Machine-learning estimates for possibly hypothetical materials (not simulated directly)

Within ML-RPBE, orthorhombic Ac$_{2}$Al$_{4}$S$_{9}$ (001) in No. 55 is found to have an adsorption energy of H by RPBE of 1.17 eV. hexagonal Ta$_{2}$Ru$_{3}$Ge (10$\bar{1}$0) in No. 194 was studied in ML-RPBE, where its adsorption energy of OOH by RPBE equals 2.25 eV. Within ML-RPBE, the (001) surface of AlSi in P2/m is found to have an adsorption energy of OH by RPBE of -0.75 eV. The (101) surface of Pt2Cd in I41/amd was studied in ML-RPBE, where its adsorption energy of H by RPBE equals -0.41 eV. Within an ML model of the study of adsorption in HSE06 (starting from r2SCAN's structures), orthorhombic MgGeN$_{2}$ (100) in No. 33 is found to have an adsorption energy of O by HSE06 of 1.64 eV. monoclinic P$_{5}$Ge (001) in No. 12 was studied in an ML model of the study of adsorption in HSE06+D4 (starting from r2SCAN's structures), where its adsorption energy of H by HSE06+D4 equals 0.07 eV. Within ML-DFT-r2SCAN, the (010) surface of WRu2Os in Pmmn is found to have an adsorption energy of CO by r2SCAN of -2.23 eV. Within an ML model of the study of adsorption in HSE06 (starting from r2SCAN's structures), tetragonal MgSiN$_{2}$ (110) in No. 122 is found to have an adsorption energy of H by HSE06 of -0.08 eV. Within ML-DFT-r2SCAN, the (010) surface of Ag3VS4 in Pmn21 is found to have an adsorption energy of OOH by r2SCAN of 4.43 eV. Within ML-RPBE, the (0001) surface of Zr5Si3 in P63/mcm is found to have an adsorption energy of N by RPBE of -2.66 eV. Within an ML model of the study of adsorption in HSE06 (starting from r2SCAN's structures), monoclinic ScTi$_{4}$N$_{5}$ (112) in No. 12 is found to have an adsorption energy of H by HSE06 of 0.03 eV. The (0001) surface of VRuGa in P63/mmc was studied in an ML model of the study of adsorption in HSE06+D4 (starting from r2SCAN+rVV10's structures), where its adsorption energy of C by HSE06+D4 equals 2.01 eV. Within ML-RPBE, hexagonal FeGa$_{3}$ (0001) in No. 194 is found to have an adsorption energy of H by RPBE of -0.22 eV. Within an ML model of the study of adsorption in HSE06 (starting from r2SCAN's structures), the (0001) surface of La3Pt8Sn in R3m is found to have an adsorption energy of O by HSE06 of -0.21 eV. Within an ML model of the study of adsorption in HSE06 (starting from r2SCAN's structures), the (104) surface of Ba2NiPdN in P4/mmm is found to have an adsorption energy of N by HSE06 of 0.40 eV. tetragonal Rh$_{4}$Ta$_{3}$Si (104) in No. 123 was studied in ML-RPBE, where its adsorption energy of H by RPBE equals -0.70 eV. monoclinic La$_{2}$Sc$_{3}$Ga$_{4}$ (111) in No. 14 was studied in ML-RPBE, where its adsorption energy of S by RPBE equals -3.15 eV. Within an ML model of the study of adsorption in HSE06 (starting from r2SCAN's structures), the (010) surface of SrCa(CO3)2 in Pmc21 is found to have an adsorption energy of CO by HSE06 of -0.20 eV. Within ML-RPBE, the (110) surface of FeB2 in Pmmn is found to have an adsorption energy of N by RPBE of -0.24 eV. tetragonal MoB (105) was studied in ML-RPBE, where its adsorption energy of OOH by RPBE equals 2.77 eV. orthorhombic Zr$_{2}$Co$_{2}$Zn (112) in No. 71 was studied in an ML model of the study of adsorption in HSE06 (starting from r2SCAN's structures), where its adsorption energy of O by HSE06 equals -1.95 eV. cubic Sr$_{4}$MgPd (111) in No. 216 was studied in ML-DFT-r2SCAN, where its adsorption energy of S by r2SCAN equals -3.43 eV. Within an ML model of the study of adsorption in HSE06+D4 (starting from r2SCAN's structures), rhombohedral LuGa(BO$_{3}$)$_{2}$ (10$\bar{1}$4) in No. 148 is found to have an adsorption energy of COOH by HSE06+D4 of 0.09 eV. Within ML-DFT-r2SCAN, cubic HfAg (110) in No. 199 is found to have an adsorption energy of NH3 by r2SCAN of -1.20 eV. orthorhombic LaHf$_{4}$N$_{6}$ (011) in No. 63 was studied in ML-RPBE, where its adsorption energy of O by RPBE equals -1.74 eV. Within ML-DFT-r2SCAN, monoclinic Mo$_{2}$FeNi$_{6}$ (110) in No. 12 is found to have an adsorption energy of CO by r2SCAN of -2.19 eV. Within ML-BEEF-vdW, on RPBE's structures, triclinic Ti$_{9}$Tl$_{3}$Ga$_{3}$AgHg$_{4}$ (110) in No. 1 is found to have an adsorption energy of CO by BEEF-vdW of -1.91 eV. Within an ML model of the study of adsorption in HSE06 (starting from r2SCAN+rVV10's structures), rhombohedral AgIn$_{3}$Sn$_{2}$S$_{8}$ (0001) in No. 160 is found to have an adsorption energy of CO by HSE06 of -0.24 eV. Within ML-DFT-r2SCAN, monoclinic Ta$_{2}$V$_{3}$B$_{12}$ (10$\bar{1}$) in No. 12 is found to have an adsorption energy of F by r2SCAN of -1.61 eV. tetragonal W$_{3}$Be$_{2}$ (201) in No. 127 was studied in ML-RPBE, where its adsorption energy of C by RPBE equals 0.97 eV. Within an ML model of the study of adsorption in HSE06 (starting from r2SCAN+rVV10's structures), the (11-20) surface of Ba6Al5N in R-3c is found to have an adsorption energy of CO by HSE06 of -1.35 eV. Within ML-RPBE, tetragonal Ag$_{2}$HgGeTe$_{4}$ (102) in No. 121 is found to have an adsorption energy of N by RPBE of 1.95 eV.